Surrogate-model predictions (not first-principles results).

formula & space group & system & theory & remark & result \\
\hline
tetragonal Hg$_{2}$SeS (112) & P-4m2, tetragonal & - & ML-r²SCAN+rVV10 & - & WF 5.32 eV \\
Hf3Sn2GePdRu2 & R3m & - & ML-r2SCAN & - & rigidity modulus 67 GPa \\
orthorhombic Ni$_{4}$LaBi$_{3}$ & Pmmn, orthorhombic & - & ML-r2SCAN & - & predicted band gap 0.00 eV \\
AuSn/silicon(110) interface, with interfacial B & - & - & ML-r²SCAN with HSE06 band edges & this method failed a lab check & n-SBH 0.84 eV \\
trigonal TlBi(CO$_{3}$)$_{2}$ & P321, trigonal & - & ML-r²SCAN, quasi-harmonic to first order & - & α$_{V}$/3 at 300 K (r2SCAN) 15.1 ppm/°C \\
amorphous (HfO$_{2}$)$_{0.864}$(Y$_{2}$O$_{3}$)$_{0.136}$ & - & - & ML-r²SCAN+rVV10 & a learned potential made the glass & tensile modulus 141 GPa \\
tetragonal NaGdPd$_{2}$F$_{8}$ & I422, tetragonal & - & ML-r2SCAN & - & formation energy from the elements -2.66 eV per atom \\
gold(001) on top of Sn-terminated calcium stannate (010) & - & - & ML-r²SCAN+rVV10 with HSE06 band edges & - & n-SBH 1.85 eV \\
triclinic C$_{11}$H$_{17}$ClO$_{9}$Ag & P1, triclinic & - & ML-r²SCAN+rVV10 & - & CBM effective mass 7.1 m_0 \\
niobium dihydride/gallium antimonide (001) interface & - & - & ML-r2SCAN & - & energy per unit interface area 1.09 J m-2 \\
Al3O3N & R-3m & Sc on Al's site, in the growth that favours it most & ML-r²SCAN with HSE06 band edges & further charges may be stable & formation energy for E$_{F}$ in the middle of the band gap 1.10 eV \\
Ag5RhAs & P4/mmm & - & ML-r2SCAN & - & electrical resistivity at 300 K 11.1 μΩ-cm \\